{"compound": "Al/InGaAs2(110)", "method": "ML-DFT (r2SCAN)", "interfacial energy σ [J m⁻²]": 0.59}
{"compound": "ZrNi/In2AsP(001)", "method": "ML-DFT (r2SCAN)", "interfacial energy σ [J m⁻²]": -0.50}
{"compound": "Pd/Ge(100)", "method": "ML-DFT (r2SCAN)", "interfacial energy σ [J m⁻²]": -2.51}
{"compound": "Rh2Sn/GaSb(110)", "method": "ML-DFT (r2SCAN)", "interfacial energy σ [J m⁻²]": 0.24}
{"compound": "CoAl on Si(110)", "method": "ML-DFT (r2SCAN)", "interfacial energy σ [J m⁻²]": 0.87}
{"compound": "TaNi2Ga/ZnO(10-10)", "method": "ML-DFT (r2SCAN)", "interfacial energy σ [J m⁻²]": 0.72}
{"compound": "Ni3B/InAs(110)", "method": "ML-DFT (r2SCAN)", "interfacial energy σ [J m⁻²]": 1.12}
{"compound": "Pt2Si on ZnTe(001)", "method": "ML-DFT (r2SCAN)", "interfacial energy σ [J m⁻²]": 1.00}
{"compound": "Mg2Er/AlN(0001)", "method": "ML-DFT (r2SCAN)", "interfacial energy σ [J m⁻²]": 1.08}
{"compound": "MgCu2 on InP(001)", "method": "ML-DFT (r2SCAN)", "interfacial energy σ [J m⁻²]": 0.36}
{"compound": "RhTe/InAlP2(001)", "method": "ML-DFT (r2SCAN)", "interfacial energy σ [J m⁻²]": 0.41}
{"compound": "Mg2Y/AlGaAs2(110)", "method": "ML-DFT (r2SCAN)", "interfacial energy σ [J m⁻²]": -0.97}
{"compound": "Zr2Cu/AlGaN2(000-1)", "method": "ML-DFT (r2SCAN)", "interfacial energy σ [J m⁻²]": -1.01}
{"compound": "Tm/GaN(10-10)", "method": "ML-DFT (r2SCAN)", "interfacial energy σ [J m⁻²]": -3.33}
{"compound": "IrSn/AlGaSb2(001)", "method": "ML-DFT (r2SCAN)", "interfacial energy σ [J m⁻²]": 0.43}
{"compound": "ScRe2/InGaP2(110)", "method": "ML-DFT (r2SCAN)", "interfacial energy σ [J m⁻²]": 0.02}
{"compound": "ScZn on GaSb(110)", "method": "ML-DFT (r2SCAN)", "interfacial energy σ [J m⁻²]": -0.22}
{"compound": "IrSi/O-terminated diamond(100)", "method": "ML-DFT (r2SCAN)", "interfacial energy σ [J m⁻²]": -1.01}
{"compound": "W2B/SiGe(100)", "method": "ML-DFT (r2SCAN)", "interfacial energy σ [J m⁻²]": 1.77}
{"compound": "Hf/c-BN(001)", "method": "ML-DFT (r2SCAN)", "interfacial energy σ [J m⁻²]": 1.30}
{"compound": "ZrVSi/6H-SiC(0001)", "method": "ML-DFT (r2SCAN)", "interfacial energy σ [J m⁻²]": 1.84}
{"compound": "VNi2Ga/InAlAs2(001)", "method": "ML-DFT (r2SCAN)", "interfacial energy σ [J m⁻²]": 0.68}
{"compound": "ErAu/InGaAs2(110)", "method": "ML-DFT (r2SCAN)", "interfacial energy σ [J m⁻²]": -0.35}
{"compound": "PtAl2/AlGaSb2(001)", "method": "ML-DFT (r2SCAN)", "interfacial energy σ [J m⁻²]": 0.81}